| Crystal | Method | Remark | Elastic modulus (E) [GPa] |
|---|---|---|---|
| a-Se47S27Ge13Sc13 | ML-r2SCAN+rVV10 | a learned potential made the glass | 19.2 |
| a-GeO2-B2O3 (molar ratio 79.5:20.5) | ML-r2SCAN+rVV10 | a learned potential made the glass | 38.4 |
| a-Se36Ge35Te16Sb13 | ML-r2SCAN+rVV10 | a learned potential made the glass | 25.5 |
| a-Al2O3-WO3-SiO2-Li2O (molar ratio 59.8:19.7:16.4:4.1) | ML-r2SCAN+rVV10 | a learned potential made the glass | 115 |
| a-Co71Sc15Te14 | ML-r2SCAN | a learned potential made the glass; the modulus is about 15% above a fully relaxed glass's | 97 |
| a-Mg0.68Al0.24Ca0.08O0.86N0.18 | ML-r2SCAN+rVV10 | a learned potential made the glass | 124 |
| a-Al0.61Hf0.39O0.73N0.65 | ML-r2SCAN+rVV10 | a learned potential made the glass | 174 |
| amorphous In37Sn36Ga27 oxide | ML-r2SCAN+rVV10 | a learned potential made the glass | 119 |
| amorphous Si46Sb25Se29 | ML-r2SCAN+rVV10 | a learned potential made the glass | 41.4 |
| a-TiO2-SnO2-SiO2 (25 mol% SnO2 and 23 mol% SiO2, balance TiO2) | ML-r2SCAN+rVV10 | a learned potential made the glass | 101 |
| amorphous P2O5-doped HfO2 (2.6 mol% P2O5) | ML-r2SCAN+rVV10 | a learned potential made the glass | 144 |
| a-Te45S42As13 | ML-r2SCAN+rVV10 | a learned potential made the glass | 16.9 |